Calculated results with some random noise added

Formula  Symmetry  Case  Theory  Remark  Result
polar orthorhombic HfO2  -  Sc on the Hf sublattice and a single O vacancy side by side  approximate HSE06  -  binding energy for Sc_Hf(0) + v_O(+2) → Sc_Hf–v_O(+2) 0.27 eV
wurtzite GaN  -  F_N-S_N complex  approximate HSE06  -  binding energy (positive if they attract) (Fermi level at mid-gap) -0.56 eV
diamond cubic Si  Fd-3m  single Cl interstitial paired with substitutional S on the Si site at nearest-neighbour distance  approximate HSE06  -  +1/0 charge-state transition energy above the VBM 0.54 eV
4H-SiC  -  single Si atom replacing C with substitutional Ga on the Si site as its nearest neighbour  approximate HSE06  Ga_Si–Si_C can rearrange into a lower defect  ε(0/-1) referenced to the valence band edge 1.68 eV
HfZrO4  Pc  nearest-neighbour pair of La at a site normally held by Hf and W occupying one Hf site, an ordered alloy  approximate HSE06  -  association energy for La_Hf(-1) + W_Hf(+1) → La_Hf–W_Hf(0) -0.37 eV
α-Al2O3  -  Zr on the Al site next to Zr on the Al site  approximate HSE06  -  ε(0/-1) − E_V 6.76 eV